Predictions of a model fitted to DFT:

With ML-r2SCAN, we obtain for Pd₆Ti₂Ag₃ in R3̄m a formation energy from the elements of -0.36 eV/atom.